These calculated values have been blurred a little, so none is exact.

In the case of the complex formed by a vacant Sn site and a F dopant on an O site in rutile tin dioxide (P4_2/mnm, No. 136) (remark: the host may rearrange around F_O–v_Sn(0); F_O–v_Sn can rearrange into a lower defect; v_Sn(0) can rearrange into a lower defect; the host may rearrange around v_Sn(0); v_Sn can rearrange into a lower defect), the pair binding energy (neutral pair from neutral constituents, energy released on pairing) from approximate HSE06 is 2.59 eV.
For the complex formed by Ga on the As site and a B dopant on a Ga site in zinc-blende gallium arsenide (remark: B_Ga–Ga_As can rearrange into a lower defect), approximate HSE06 gives the pair binding energy (neutral pair from neutral constituents, energy released on pairing) as 0.63 eV.
Within approximate HSE06, the pair binding energy (neutral pair from neutral constituents, energy released on pairing) for the complex formed by an O dopant on a Se site and a Cl dopant on a Se site in 2H-tungsten diselenide (P6_3/mmc, No. 194) comes to about 0.72 eV.
Note that the approximate HSE06 pair binding energy (neutral pair from neutral constituents, energy released on pairing) for the complex formed by a S dopant on a C site and a N dopant on a C site in 4H-silicon carbide is 0.0 eV.
